Estimates, from a fitted model

For each compound: ML-estimated enthalpy of formation from the elements [eV/atom]; ML-estimated mean atomic volume [Å³ per atom]
Al1 U2 | -0.15 21
Cd2 U1 | -0.07 23
N1 U3 | -0.44 18.1
Th0.04In2.96Fe5O12 | -1.8 11.5
Ru1 Th1 | -0.51 22
ThIN | -2.0 26
U0.75Ti2.25O6 | -3.4 11.8
La2.9Th0.1Fe5O12 | -2.6 12.9